To the reader: each result here is what a machine-learned model estimates the named functional would give, not a calculation or measurement. Some random noise has been added.

Note that the ML-r2SCAN relaxed separation work (lower of the values for leaving the impurity on the film or on the substrate) for the Mg(0001)/rock salt-type ZrC(001) stack with O at a dose of 1.4e15 cm^-2 between the layers (remark: not checked against measurements) is 0.2 J/m².
Property: film-substrate work of separation (including relaxation, with the impurity remaining on the surface where it is more stable); system: Mo(110) on β-gallia-type Ga2O3(100) with Mg impurities at 1.0e15 cm⁻² trapped beneath the film (remark: this method failed a lab check: a work of adhesion's change between two substrates); ML-r2SCAN+rVV10 value: 1.58 J/m².
Estimated segregation energy (dopant energy at the best interface site minus that inside the semiconductor) for interstitial H located at the Si(111)/Ga boundary (remark: an idealized interface) (ML-r2SCAN): about -1.30 eV.
When the Sr/Si(111) interface with Ge at a site normally held by Si (remark: an idealized interface) is treated with ML-r2SCAN, the segregation energy per atom (most stable interface position minus a position inside the semiconductor) is -0.1 eV.
For CoAl(110) deposited over Cr at 4.5 atoms per nm² on TiSi2(111) (C54 structure) (remark: this method has passed no lab check, and failed one on pairs that react), we find the ML-r2SCAN+rVV10 relaxed work of separation (cost per unit area of detaching the film, with the impurity on the more favourable face) to be 3.6 J/m².
At the ML-HSE06 level, the defect-pair binding energy for the Nb interstitial and the La_Al substitutional defect on neighbouring sites in Al2O3 (C2/m) (remark: all defects neutral) is about 0.9 eV.
The entry for a defect pair in GaAs with one Ni atom in an interstitial position next to the Ga monovacancy records the ML-HSE06 binding energy (neutral pair relative to its separate neutral parts, positive if bound) as 3.60 eV.
ML-HSE06 predicts the neutral-pair binding energy for wurtzite AlN containing a vacancy left by a missing Al atom and an extra Au atom between lattice sites as nearest neighbours to be 6.7 eV.
Modelling an extra Hf atom between lattice sites and the S_i defect on neighbouring sites in BN (F-43m) with ML-HSE06, one finds that the pair binding strength (energy by which the neutral pair lies below its separate neutral constituents) is about 4.73 eV.
Question: For a single In atom replacing Si at the interface that Si(111) forms with NbAu2 (remark: an idealized interface), what is the energy of segregation (dopant at the optimal interface site minus dopant in the semiconductor) in ML-r2SCAN? Answer: about -1.7 eV.
Within ML-HSE06, the defect-pair binding energy for substitutional Ag and Zn substituting for Ge in adjacent positions in the Ge (Fd-3m) lattice (remark: all defects neutral) comes to about 0.5 eV.
Q: What is the ML-HSE06 neutral binding energy (referenced to the two isolated neutral defects, positive if pairing is favoured) for the B-on-Si substitution and P at a site normally held by Ge on neighbouring sites in SiGe (F-43m)? A: 1.3 eV.
When a defect pair in orthorhombic Si2N2O with a vacancy left by a missing O atom next to Ru substituting for Si is treated with ML-HSE06, the binding energy (neutral pair relative to its separate neutral parts, positive if bound) is about 4.1 eV.
If ML-HSE06 is used for the Ti interstitial next to one H atom in place of a host As atom in zinc-blende AlAs, the resulting pair binding energy (neutral charge states, negative if unbound) is about 2.2 eV.
